Estimates, from a fitted model

The tabulated ML-estimated Debye temperature of As2 H1 Mg1 O7 Rb1 is 360 K.
Working with Mg2 P2 Yb1 (No. 164)? Remember its ML-estimated lattice parameter c is 7.29 Angstrom.
The ML-estimated average volume per atom of F9 H16 Hf2 N3 O6 Se1 is 9.69 Å³ per atom at ambient temperature.
Cu0.5GePb1.75S3.2O0.8 possesses an ML-estimated band gap of 1.8 eV.
Fe1 O6 Sn1 V1 datasheet
ML-estimated bandgap (typ.): 1.67 electronvolts
Actually the ML-estimated Debye temperature Θ_D of Cr1 H1 O1 is 550 kelvins.
ML-estimated index of refraction of SrH2CClO3 at 300 K: 1.65
- P42/mnm Tl2Hg2Au: ML-estimated c lattice parameter ~ 3.671 Å
The room-temperature ML-estimated highest zone-centre phonon frequency of Cl1 Mn1 N2 comes to 1871 cm⁻¹.
Br1 Cs2 I5 Pb1 has a room-temperature ML-estimated band gap E_g of 1.6 electron-volts.
Short answer: ML-estimated nanoindentation hardness of RhNO4 (space group Imma) is 1.7 gigapascals.
material=Cs0.05Na1.95Sb2Se7, property=ML-estimated bandgap, value=1.60 eV
The ML-estimated characteristic Debye temperature of Ge1 Rh2 Yb1 is 260 kelvins (room temperature).
# ML-estimated θ_D of LaZr4As12: 342 K
Students should remember that CsZnF3 has an ML-estimated modulus of rigidity of 19.0 GPa.
Mg4 O9 Y2 displays an ML-estimated fundamental gap of 6.5 eV.